1. Hf2GaAu2 (Immm, #71): ML-DFT (r2SCAN) v_F,rms 4.85 ×10⁵ m/s
2. MgZr2Pb (P-3m1, #164): ML-DFT (r2SCAN) v_F,rms 4.16 ×10⁵ m/s
3. AsCoGa (P-62m): ML-DFT (r2SCAN) v_F,rms 4.09 ×10⁵ m/s
4. Y3Cu2As4 (Cm, #8): ML-DFT (r2SCAN) v_F,rms 5.27 ×10⁵ m/s
5. CaRh4Zn8 (I4/mmm, #139): ML-DFT (r2SCAN) v_F,rms 7.25 ×10⁵ m/s
6. YErBWC2 (I4/mmm): ML-DFT (r2SCAN) v_F,rms 4.68 ×10⁵ m/s
7. Y12Ni5Al (Pm): ML-DFT (r2SCAN) v_F,rms 1.57 ×10⁵ m/s
8. Ag2SbAs (Amm2, #38): ML-DFT (r2SCAN) v_F,rms 9.4 ×10⁵ m/s
9. La2CoGa4Sn2 (I4/mmm, #139): ML-DFT (r2SCAN) v_F,rms 4.87 ×10⁵ m/s
10. MgPd4Fe3 (P4/mmm, #123): ML-DFT (r2SCAN) v_F,rms 5.17 ×10⁵ m/s
11. Y4MgS3 (I4/mmm, #139): ML-r²SCAN+rVV10 v_F,rms 4.37 ×10⁵ m/s
12. Sc4PbS4 (I4/m, #87): ML-DFT (r2SCAN) v_F,rms 4.63 ×10⁵ m/s